Neural-network predictions for known or invented materials (not calculations)

amorphous 91.3TiO₂–8.7Al₂O₃ (mol%) by ML-r2SCAN with HSE06's shift (remark: a learned potential made the glass; this method failed a lab check) -> predicted optical band gap (Tauc) 4.03 eV
SnOS (R3m), at 300 K by ML-DFT (r2SCAN) -> lattice thermal conductivity without isotope scattering 18.6 W m⁻¹ K⁻¹
Pt3Ga (P4/mbm), (201) surface by ML-DFT (r2SCAN) -> work function φ 5.18 eV
ZnInGaO4 (R3m), neutral Zn vacancy, Zn-rich by ML-DFT (r2SCAN) -> formation energy 6.87 eV
Ni(111)/1L SnO contact by ML-r2SCAN+rVV10 -> work per unit area to rigidly separate the interface 1.76 J m⁻²
hexagonal Mo₂GaC(101̄2)/trigonal CaMg₂N₂(0001) by ML-r2SCAN+rVV10 (remark: this method failed a lab check) -> W_sep 1.86 J m⁻²
La₂Ni₃–BeTe(110) interface by ML-DFT (r2SCAN) -> γ_int -1.39 J m⁻²
amorphous Ta61Si32Ti7 oxynitride with 7% N by an ML model of a learned potential -> density ρ 5.22 g/cm3
Mg12Pa3TaSb2N18 (P21/m) by ML-DFT (r2SCAN) (remark: without LO-TO splitting) -> highest-frequency Γ mode without LO–TO splitting 763 cm⁻¹
PdCu2Zn8 (Imm2) by ML-DFT (r2SCAN) -> predicted electronic band gap 0.00 eV
Ni₆CoFe₅ (Immm), (010) slab by ML-DFT (r2SCAN) -> ΔE_H* (r2SCAN) -0.63 eV
SnCaO₃ (Pnma), aluminum replacing tin, under the most favorable growth conditions for the defect by ML-r2SCAN with HSE06 band edges (remark: further charges may be stable) -> formation energy with the Fermi level at midgap 1.03 eV
Sc₂Ca₃Ra₃As₆ (R3̄m) by ML-r2SCAN+rVV10 -> average electron effective mass 1.06 mₑ
amorphous Sb59Sc31Sn10 oxide by ML-DFT (r2SCAN) (remark: a learned potential made the glass) -> static dielectric constant 15.1
BiGa₃P₄ (I4̄2m), phosphorus antisite on the gallium site by ML-hybrid DFT (HSE06) (remark: further charges may be stable) -> charge-state transition level (+/0) referenced to the VBM 0.64 eV
GeC (F4̄3m), phosphorus replacing germanium, under the most favorable growth conditions for the defect by ML-r2SCAN with HSE06 band edges (remark: further charges may be stable) -> formation energy with the Fermi level at midgap -0.01 eV